Machine-learning estimates, not calculations

{"formula": "Cmcm VB(111) on P-62m Pd2Ge(10-10)", "xc": "ML-r²SCAN+rVV10", "work of separation [J/m²]": 3.3}
{"formula": "R-3 Y6WO12(01-12) grown on Imma Ca3GeO(121)", "xc": "ML-r²SCAN+rVV10", "work of separation [J/m²]": 1.4}